Within ML-r2SCAN+rVV10, non-crystalline 55Ta2O5-23.3TeO2-21.7SiO2 (mol%) (remark: a learned potential made the glass) is found to have an E-modulus of 80 GPa.
non-crystalline 71.8HfO2-28.2Al2O3 (mol%) was studied in ML-r2SCAN+rVV10 (remark: a learned potential made the glass), where its E-modulus equals 156 GPa.
non-crystalline 39.9La2O3-60.1SiO2 (mol%) was studied in ML-r2SCAN+rVV10 (remark: a learned potential made the glass), where its E-modulus equals 77 GPa.
non-crystalline 80.6SnO2-7.5In2O3-11.8SiO2 (mol%) was studied in ML-r2SCAN+rVV10 (remark: a learned potential made the glass), where its E-modulus equals 117 GPa.
Within ML-r2SCAN+rVV10, amorphous C46H15N12Si27 at 2.474 g/cm³ (remark: a learned potential made the glass) is found to have an E-modulus of 201 GPa.
non-crystalline 35.5Al2O3-19K2O-34.7SiO2-10.7B2O3 (mol%) was studied in ML-r2SCAN+rVV10 (remark: a learned potential made the glass), where its E-modulus equals 51.4 GPa.
non-crystalline Zn0.93Zr0.07O0.805N0.177 was studied in ML-r2SCAN+rVV10 (remark: a learned potential made the glass), where its E-modulus equals 95 GPa.
amorphous In71Sb29 oxide was studied in ML-r2SCAN+rVV10 (remark: a learned potential made the glass), where its E-modulus equals 106 GPa.
a-Fe68Co20Mo12 was studied in ML-r²SCAN (remark: a learned potential made the glass; the modulus is about 15% above a fully relaxed glass's), where its E-modulus equals 156 GPa.
non-crystalline 60.1HfO2-25.2Ta2O5-14.7Al2O3 (mol%) was studied in ML-r2SCAN+rVV10 (remark: a learned potential made the glass), where its E-modulus equals 126 GPa.
Within ML-r2SCAN+rVV10, non-crystalline 27.5Al2O3-53.6TiO2-15.7SiO2-3.3La2O3 (mol%) (remark: a learned potential made the glass) is found to have an E-modulus of 121 GPa.
non-crystalline Ga34Ge18Si25Te23 was studied in ML-r2SCAN+rVV10 (remark: a learned potential made the glass), where its E-modulus equals 65 GPa.
Within ML-r2SCAN+rVV10, non-crystalline Y0.57Sr0.43O0.768N0.345 (remark: a learned potential made the glass) is found to have an E-modulus of 72 GPa.
non-crystalline 59.7Al2O3-31.9ZnO-8.4Sc2O3 (mol%) was studied in ML-r2SCAN+rVV10 (remark: a learned potential made the glass), where its E-modulus equals 138 GPa.
non-crystalline As16Sb35Te41S8 was studied in ML-r2SCAN+rVV10 (remark: a learned potential made the glass), where its E-modulus equals 21.8 GPa.
Within ML-r2SCAN+rVV10, non-crystalline Ga16Te15Se69 (remark: a learned potential made the glass) is found to have an E-modulus of 18.8 GPa.
non-crystalline 68.1TiO2-23.8SiO2-8.1La2O3 (mol%) was studied in ML-r2SCAN+rVV10 (remark: a learned potential made the glass), where its E-modulus equals 99 GPa.
non-crystalline 54.1SnO2-17.6In2O3-28.2SiO2 (mol%) was studied in ML-r2SCAN+rVV10 (remark: a learned potential made the glass), where its E-modulus equals 103 GPa.
non-crystalline 75.7TiO2-18.3Ta2O5-5.9BaO (mol%) was studied in ML-r2SCAN+rVV10 (remark: a learned potential made the glass), where its E-modulus equals 104 GPa.
Within ML-r2SCAN+rVV10, non-crystalline 73.9La2O3·13.9ZrO2·12.2SiO2 (remark: a learned potential made the glass) is found to have an E-modulus of 82 GPa.
Within ML-r²SCAN, a-Ta84Cu16 (remark: a learned potential made the glass; the modulus is about 15% above a fully relaxed glass's) is found to have an E-modulus of 133 GPa.
amorphous Ta81Y19 oxide was studied in ML-r2SCAN+rVV10 (remark: a learned potential made the glass), where its E-modulus equals 94 GPa.
Within ML-r2SCAN+rVV10, non-crystalline Ga7As36Te57 (remark: a learned potential made the glass) is found to have an E-modulus of 20.7 GPa.
Within ML-r2SCAN+rVV10, non-crystalline 37Ga2O3-43.8SiO2-19.2WO3 (mol%) (remark: a learned potential made the glass) is found to have an E-modulus of 61 GPa.
non-crystalline 36.2La2O3-21.3Ta2O5-42.5HfO2 (mol%) was studied in ML-r2SCAN+rVV10 (remark: a learned potential made the glass), where its E-modulus equals 97 GPa.
non-crystalline Ge40Sb4Te35Se21 was studied in ML-r2SCAN+rVV10 (remark: a learned potential made the glass), where its E-modulus equals 25.0 GPa.
Within ML-r2SCAN+rVV10, amorphous Sn47Se29S24 (remark: a learned potential made the glass) is found to have an E-modulus of 26.7 GPa.
Within ML-r2SCAN+rVV10, amorphous In60Zn25Ni15 oxide (remark: a learned potential made the glass) is found to have an E-modulus of 104 GPa.
Within ML-r2SCAN+rVV10, amorphous Ge49Sb25As15Se11 (remark: a learned potential made the glass) is found to have an E-modulus of 46.2 GPa.
non-crystalline 70Al2O3·30Y2O3 was studied in ML-r2SCAN+rVV10 (remark: a learned potential made the glass), where its E-modulus equals 130 GPa.
Within ML-r2SCAN+rVV10, non-crystalline Ge59As24Se17 (remark: a learned potential made the glass) is found to have an E-modulus of 52.6 GPa.
Within ML-r2SCAN+rVV10, amorphous Ti89Si8Ba3 oxide (remark: a learned potential made the glass) is found to have an E-modulus of 113 GPa.